Calculated results with some random noise added

At the approximate HSE06 level, La migration by the interstitial mechanism in MgO (Fm-3m) (rock-salt, charge +3) (remark: In r2SCAN a form with the displaced host atom further from the guest, or the host further rearranged, lies up to 0.9 eV below the lowest compact form; The r2SCAN search in 128 sites also met a path whose top is at only about 2.7 eV) shows an E_m (3D) of 4.78 eV. According to approximate r2SCAN, Ta hopping between interstitial positions in bixbyite yttria (+2 charge state, unpaired electrons: 3) (remark: If the spin changes on the way, to 1 unpaired electrons, the barrier in r2SCAN could be as low as 2.12 eV; If the spin changes on the way, to 1 unpaired electrons, the barrier in HSE06 could be as low as 2.26 eV) has an E_m (3D) of 2.38 eV. According to approximate HSE06, La hopping between interstitial positions in anatase titania (+3 charge state) has a migration energy for two-dimensional diffusion in the (0 0 1) plane of 1.29 eV. According to approximate HSE06, diffusion of In-site Si via In vacancies in InP (indium(III) phosphide) (-2 charge state) has an E_m (3D) of 2.9 eV. At the approximate HSE06 level, Co hopping between interstitial positions in Si (silicon) (neutral, unpaired electrons: 1) shows an E_m (3D) of 0 eV. According to approximate r2SCAN, Br hopping between interstitial positions in tetragonal STO (+1 charge state) (remark: The lowest form's or the saddle's largest moves, in the smaller cell and then in HSE06, add up to over 0.8 Å, so HSE06's value is less sure) has an E_m (3D) of 1.35 eV. At the approximate HSE06 level, Ge hopping between interstitial positions in wurtzite beryllia (+4 charge state) (remark: In r2SCAN another form that isn't compact lies up to 0.2 eV below the one that the barrier counts from) shows an E_m (3D) of 2.87 eV. According to approximate r2SCAN, diffusion of Mo-site Ta via Mo vacancies in Mo (molybdenum) has an E_m (3D) of 1.3 eV. At the approximate r2SCAN level, H hopping between interstitial positions in Ru (ruthenium metal) shows a migration barrier E_m in the [0 0 1] direction of 0.23 eV. At the approximate r2SCAN level, B hopping between interstitial positions in cuprite copper(I) oxide (-1 charge state) (remark: The program warned of excitonic_instability at the lowest form or on the highest hop, so an electronic state may not be the lowest; The lowest form's or the saddle's largest moves, in the smaller cell and then in HSE06, add up to over 0.8 Å, so HSE06's value is less sure) shows an E_m (3D) of 2.29 eV. At the approximate r2SCAN level, diffusion of Ge-site Ga via Ge vacancies in rutile germania (-5 charge state) (remark: The guest and the vacancy have formal charges of one sign, so they may repel, and be kept together only by the definition) shows a migration barrier E_m in the [1 -1 0] direction of 2.97 eV. At the approximate r2SCAN level, Ta hopping between interstitial positions in corundum aluminum oxide (+5 charge state) (remark: 1 of the search's elastic bands or relaxations gave no result, which could hide a lower path; In r2SCAN a form with the displaced host atom further from the guest, or the host further rearranged, lies up to 0.3 eV below the lowest compact form) shows a migration barrier E_m in the [0 0 1] direction of 5.05 eV. At the approximate r2SCAN level, Mn migration by the interstitial mechanism in Si3N4 (P63/m) (β-phase, charge +2, unpaired electrons: 5) shows a migration barrier E_m in the [0 0 1] direction of 0.11 eV. At the approximate r2SCAN level, diffusion of Al-site Ca via Al vacancies in AlAs (aluminum arsenide) (-4 charge state) (remark: The guest and the vacancy have formal charges of one sign, so they may repel, and be kept together only by the definition; In r2SCAN a form with the empty site further from the guest, or the host further rearranged, lies up to 0.1 eV below the lowest compact form; The r2SCAN search in 216 sites also met a path whose top is at only about 1.5 eV) shows an E_m (3D) of 2.37 eV. At the approximate r2SCAN level, Ga hopping between interstitial positions in bixbyite scandia (+1 charge state) shows an E_m (3D) of 1.35 eV. At the approximate r2SCAN level, Zr hopping between interstitial positions in GaP (gallium(III) phosphide) (neutral, unpaired electrons: 2) shows an E_m (3D) of 1.27 eV.